Estimated by a model fitted to DFT

romarchite (SnO), Cd_Sn-O_i pair by ML-estimated HSE06 -> binding energy associated with Cd_Sn(-2) + O_i(0) → Cd_Sn–O_i(-2) 0.17 eV
HfO2 in Pca21, 1NN complex of an extra Na atom between lattice sites with a single Y atom replacing Hf by surrogate HSE06 (remark: shallow levels aren't counted) -> 0/-2 transition level relative to the CBM (downward) 0.36 eV